Estimates for ideal, clean interfaces

Sr (001) coating on Mo$_2$B (101)
functional: ML-r2SCAN+rVV10
remark: this method has passed no lab check, and failed one on pairs that react
separation work: 2.05 J m⁻²

YPt$_3$ (100) [Pm-3m]/Ta$_3$S$_2$ (010) [Aem2] interface
functional: ML-r2SCAN+rVV10
ideal work of separation (W$_{sep}$): 1.44 J m⁻²

Nb$_3$Sn (110) [Pm-3n]/CdS (110) [F-43m] interface
functional: ML-r2SCAN+rVV10
remark: this method failed a lab check: work of separation
ideal work of separation (W$_{sep}$): 2.35 J m⁻²

Ru (0001) coating on Al-terminated Ti$_2$AlC (0001)
functional: ML-r2SCAN+rVV10
remark: this method has passed no lab check, and failed one on pairs that react
separation work: 4.56 J m⁻²

Ti$_2$C (111) [Fd-3m]/Cu$_2$GeTe$_3$ (101) [Imm2] interface
functional: ML-r2SCAN+rVV10
ideal work of separation (W$_{sep}$): 3.05 J m⁻²

TbHg (111) [Pm-3m]/BaAl$_2$O$_4$ (0001) [P6$_3$22] interface
functional: ML-r2SCAN+rVV10
remark: this method failed a lab check: work of separation
ideal work of separation (W$_{sep}$): 2.58 J m⁻²

ScAl$_3$ (100) [Pm-3m]/CaZn$_2$As$_2$ (10-11) [P-3m1] interface
functional: ML-r2SCAN+rVV10
remark: this method failed a lab check: work of separation
ideal work of separation (W$_{sep}$): 1.23 J m⁻²

Cr$_3$C (001) [Pnma]/NaHF$_2$ (01-12) [R-3m] interface
functional: ML-r2SCAN+rVV10
remark: this method failed a lab check: work of separation
ideal work of separation (W$_{sep}$): 0.96 J m⁻²

CaAg (010) [Cmcm]/PtTe$_2$ (0001) [P-3m1] interface
functional: ML-r2SCAN+rVV10
ideal work of separation (W$_{sep}$): 1.23 J m⁻²

Ta (100) [Im-3m]/ZrIr$_3$ (100) [Pm-3m] interface
functional: ML-r2SCAN+rVV10
ideal work of separation (W$_{sep}$): 6.05 J m⁻²

P63/mcm Hf5Si3(10-10) on P6/mmm YbSi2(10-11)
functional: ML-r2SCAN+rVV10
ideal work of separation (W$_{sep}$): 2.92 J m⁻²

AgI (100) [F-43m]/GaN (110) [F-43m] interface
functional: ML-r2SCAN+rVV10
ideal work of separation (W$_{sep}$): 0.53 J m⁻²